BaMg₂Se₃ (P3̄m1) / ML-r²SCAN+rVV10 (remark: without LO-TO splitting) / ω_max(Γ): 278 cm^-1
VGe2 (P6222), (0001) surface / ML-r2SCAN meta-GGA / work function φ: 4.31 eV
PdAlF7 (P21/c), (001) surface, from the bulk band edges / ML-r2SCAN meta-GGA / VBM depth below vacuum: 10.40 eV
amorphous gallium-aluminum-selenium (27 at.% Ga, 25 at.% Al and 48 at.% Se) / ML-r²SCAN+rVV10 (remark: a learned potential made the glass) / Young's modulus of elasticity: 52.7 GPa
stack with a mixed oxide of strontium (75%) and aluminum (25%) between amorphous SiO₂ and amorphous HfO₂ / ML-r2SCAN meta-GGA (remark: a learned potential made the glass; this method failed a lab check; the HfO2 is largely crystalline) / threshold-voltage change (ΔVTH): -0.889 V
amorphous gallium-germanium-sulfur (14 at.% Ga, 21 at.% Ge and 65 at.% S) / ML-r²SCAN+D3 (remark: a learned potential made the glass) / formation energy: -0.40 eV per atom
film of Ag(111) on zinc blende-structured BN(110) / ML-r²SCAN+rVV10 (remark: this method failed a lab check) / interface separation energy: 0.61 J/m²
Mg₆IrGa₂ (P6̄2m) / ML-r2SCAN meta-GGA / bare plasma frequency ωpl: 4.88 eV
Y₄Cd₂Ag₇Sn(112) surface (I4/mmm) / ML-r2SCAN meta-GGA / work function φ: 3.58 eV
ZrCu5 on AlAs(001) / ML-r2SCAN meta-GGA / interface energy E_int: 0.68 J/m²
Zr₄ON₄ (C2/m) / ML-r2SCAN meta-GGA / estimated E_gap: 0.00 eV
In₀.₅Ga₀.₅P–Al₀.₈₇₅Ga₀.₁₂₅As₀.₇₅Sb₀.₂₅ heterointerface, strained to InAs (110) / ML-HSE06 + SOC (remark: this method failed a lab check) / conduction band offset of Al₀.₈₇₅Ga₀.₁₂₅As₀.₇₅Sb₀.₂₅ with respect to In₀.₅Ga₀.₅P: 0.68 eV
CuInGe2P4 (Pc), (010) surface, from the bulk band edges / ML-HSE06 hybrid DFT / VBM depth below vacuum: 5.26 eV
ZrGa2 on InGaP2(110) / ML-r2SCAN meta-GGA / interface energy E_int: 0.67 J/m²
GdAl₂N₃ (P3̄m1) / ML-r2SCAN meta-GGA / bulk elastic modulus: 206 GPa
Zr (P63/mmc), dilute Sc solute / ML-r2SCAN meta-GGA / dissolution energy from the elemental solute: -0.02 eV
AlTe (P-6m2) / ML-r²SCAN and r²SCAN+rVV10 / electronic dielectric constant: 7.13
zinc pyrovanadate (Zn₂V₂O₇) (C2/c) / ML-r2SCAN meta-GGA (remark: without LO-TO splitting) / ω_max(Γ): 978 cm^-1
amorphous Ta₂₂.₇Hf₈O₆₂.₄N₆.₉ / ML-r²SCAN with HSE06's shift (remark: a learned potential made the glass; this method failed a lab check) / estimated Tauc bandgap Eg: 4.07 eV
1L-GeSe in contact with Ni(111) / ML-r²SCAN+rVV10 / unrelaxed interfacial cleavage energy: 2.09 J/m²
Ti₃Cr₄Co₃Pd₈ (Cm) / ML-r2SCAN meta-GGA / ΔHf: -0.25 eV per atom
TaNbCu₃O₈ (P1̄) / ML-r2SCAN meta-GGA / estimated E_gap: 1.04 eV
P6/mmm TaB2(0001) on I-42d ZnSnP2(101) / ML-r²SCAN+rVV10 with HSE06 band edges (remark: this method failed a lab check) / Schottky barrier to the conduction band: 1.04 eV
Cs₆Au₂I₃Br (C2/m) / ML-r²SCAN+rVV10, averaged at 300 K / avg. mh*: 5.4 m_e